Approximate values from a learned model (not simulated directly)

- Ca₂F₇FeMg₂Sb [P4/nmm, No. 129], T/K = 300: ML-r²SCAN heat capacity weighted anharmonic linewidth percent of frequency 3.88
- BaSrCu2O4 [Amm2], at 300 K: ML-r²SCAN heat capacity weighted anharmonic linewidth percent of frequency 3.49
- Ag₅CaLiSe₂SiTe₄ [P1̄, No. 2], T/K = 300: ML-r²SCAN heat capacity weighted anharmonic linewidth percent of frequency 7.90
- Ac₃Cl₃O₆U [R3̄c, No. 167], T/K = 300: ML-r²SCAN heat capacity weighted anharmonic linewidth percent of frequency 2.87
- HgS₃Ti [Cc, No. 9], T/K = 300: ML-r²SCAN heat capacity weighted anharmonic linewidth percent of frequency 5.34
- I₂S₄Ti₃ [Cc, No. 9], T/K = 300: ML-r²SCAN+rVV10 heat capacity weighted anharmonic linewidth percent of frequency 1.52
- ordered Hg₀.₂Cd₀.₈Se [R3m, No. 160], T/K = 300: ML-r²SCAN+rVV10 heat capacity weighted anharmonic linewidth percent of frequency 4.57
- LuO₈V₂Y [I4̄m2, No. 119], T/K = 300: ML-r²SCAN heat capacity weighted anharmonic linewidth percent of frequency 2.53
- AsFeGa₃O₁₃Y₃ [P1̄, No. 2], T/K = 300: ML-r²SCAN heat capacity weighted anharmonic linewidth percent of frequency 2.40
- PdTaBiO6 [F-43m], at 300 K: ML-r²SCAN+U heat capacity weighted anharmonic linewidth percent of frequency 3.58
- BaS₄Ta₂ [Pbcm, No. 57], T/K = 300: ML-r²SCAN+rVV10 heat capacity weighted anharmonic linewidth percent of frequency 0.59
- O₅SnV [P4/n, No. 85], T/K = 300: ML-r²SCAN+U+rVV10 heat capacity weighted anharmonic linewidth percent of frequency 3.16